Surrogate-model predictions

Compound, Functional, Remark, Work of separation [J/m²]
tetragonal Ba2Nb5O9(001) with a hexagonal MoN(10-10) overlayer, ML-estimated r²SCAN+rVV10, -, 2.07
P4/mmm MnGa(001) on I4/mmm ZrAl3(001), ML-estimated r²SCAN+rVV10, -, 3.96
cubic Al(100) with a cubic Yb(100) overlayer, ML-estimated r²SCAN+rVV10, -, 1.94
hexagonal Hf(0001) with an orthorhombic CrB4(100) overlayer, ML-estimated r²SCAN+rVV10, -, 5.94
hexagonal LaCu2(0001) with a hexagonal Sr(10-10) overlayer, ML-estimated r²SCAN+rVV10, -, 2.22
cubic ZrC(100) with a tetragonal Pt2Si(101) overlayer, ML-estimated r²SCAN+rVV10, -, 2.75
C49-structured TiSi2(001) covered by Mo(110), ML-estimated r²SCAN+rVV10, "this method has passed no lab check, and failed one on pairs that react", 4.07
tetragonal CaWO4(001) with a cubic LuPd(100) overlayer, ML-estimated r²SCAN+rVV10, this method failed a lab check: work of separation, 1.66